# A fitted model's guesses for materials that may not exist (not simulated directly)

MnMg2SiS4 (#7), Mn on the Mg site, in the growth limit that most favours this defect
functional: ML-r2SCAN with HSE06 band edges
remark: further charges may be stable
formation energy with the Fermi level at midgap: -0.09 eV

Mg2GeS4 (#121), S on the Mg site, in the growth limit that most favours this defect
functional: ML-r2SCAN+rVV10 with HSE06 band edges
remark: further charges may be stable
formation energy with the Fermi level at midgap: 1.68 eV

Mg8Si3GeO16 (C2/m), interstitial Zn
functional: an ML model of the study of a defect (r2SCAN, against HSE06's band edges, with one trapped carrier's self-interaction removed)
remark: further charges may be stable
ΔH_f of the defect at E_F = E_VBM + E_g/2 in its most favorable growth limit: 3.84 eV

Pb3(AsO4)2 (P21/c), interstitial O, in the growth that favours it most
functional: ML-r2SCAN with HSE06 band edges
remark: further charges may be stable
formation energy with the Fermi level at midgap: 1.21 eV

VLi3Se3S (#160), S vacancy, in the growth limit that most favours this defect
functional: ML-r2SCAN+rVV10 with HSE06 band edges
remark: further charges may be stable
formation energy with the Fermi level at midgap: 2.16 eV

Ga2Se3 (Cc), V on Ga's site, in the growth that favours it most
functional: ML-r2SCAN with HSE06 band edges
remark: further charges may be stable
formation energy with the Fermi level at midgap: 0.76 eV

NbS3 (P21/c), interstitial H, in the growth that favours it most
functional: ML-r2SCAN+rVV10 with HSE06 band edges
remark: further charges may be stable
formation energy with the Fermi level at midgap: 1.35 eV

Ba2OTe (#129), Sb substitutional on Te, in the growth limit that most favours this defect
functional: ML-r2SCAN+rVV10 with HSE06 band edges
remark: further charges may be stable
formation energy with the Fermi level at midgap: 0.69 eV

Bi4As2S3 (#164), H at an interstitial site
functional: an ML model of the study of a defect (r2SCAN+rVV10, against HSE06's band edges)
remark: further charges may be stable
ΔH_f of the defect at E_F = E_VBM + E_g/2 in its most favorable growth limit: 0.52 eV

W3Te2Se4 (#187), Nb substitutional on W, in the growth limit that most favours this defect
functional: ML-r2SCAN+rVV10 with HSE06 band edges
remark: further charges may be stable
formation energy with the Fermi level at midgap: -0.31 eV

SnCa4Se2S3 (#166), Se on the Sn site, in the growth limit that most favours this defect
functional: ML-r2SCAN with HSE06 band edges
remark: further charges may be stable
formation energy with the Fermi level at midgap: 1.53 eV

YAgSe2 (P212121), Tb on Ag's site, in the growth that favours it most
functional: ML-r2SCAN with HSE06 band edges
remark: further charges may be stable
formation energy with the Fermi level at midgap: 2.04 eV